Crystal & Symmetry & Case & Method & Result \\
\hline
In$_{3}$AsS$_{3}$ & Pmn2$_{1}$ & at 300 K & ML-r2SCAN+rVV10 & isotopically pure lattice thermal conductivity 2.72 W m⁻¹ K⁻¹ \\
Ba$_{2}$ZrGa$_{2}$S$_{2}$O$_{5}$ & Cmc2$_{1}$ & - & ML-r2SCAN+rVV10 & average LTC at 300 K excluding isotope scattering, from r2SCAN Boltzmann transport calculations 3.8 W m⁻¹ K⁻¹ \\